Estimated by a model fitted to DFT

We ran estimated r2SCAN on the 0 state of Ge_i in WS2 (space group P63/mmc) (bulk 2H) and found that its kinetic barrier to long-range diffusion is 0.97 eV. When tin migration by the interstitial mechanism in ZrO2 (space group P21/c) (monoclinic, charge +2) is calculated with ML-predicted r2SCAN, the migration barrier is 2.4 eV. We ran surrogate r2SCAN on vacancy-mediated Ga diffusion in ZrN (space group Fm-3m) (rock-salt, on Zr's site, paired with a vacancy of Zr) and found that its hopping barrier for long-range diffusion is 3.81 eV. When Fe interstitial in charge state 0 in SiO2 (space group P3221) (α-quartz) is calculated with ML-predicted HSE06, the migration barrier is 0.25 eV. We ran estimated HSE06 on the C interstitial carrying total charge +2 in β-Ga2O3 and found that its energy barrier for diffusion (excluding formation) is 1.33 eV. We ran ML-estimated r2SCAN on the +1 state of diffusing In interstitials in HfO2 (space group P21/c) (monoclinic) and found that its migration barrier is 2.17 eV. We ran ML-estimated r2SCAN on Si-site Al with an adjacent Si vacancy in fluorite-type NiSi2 and found that its kinetic barrier to long-range diffusion is 1.73 eV. We ran ML-predicted r2SCAN on substitutional C on the O sublattice diffusing with a O vacancy in the -2 charge state in Y3Al5O12 (space group Ia-3d) (garnet) and found that its hopping barrier for long-range diffusion is 3.56 eV.